Estimates for ideal, clean interfaces

Compound; Method; Work of separation per unit area [J m⁻²]
monoclinic Pt3Si(110)/tetragonal TiAl(101) interface; surrogate r2SCAN+rVV10; 4.59
rhombohedral double perovskite Ba2BiSbO6(11-20)/tetragonal GeO2(110) interface; surrogate r2SCAN+rVV10; 1.12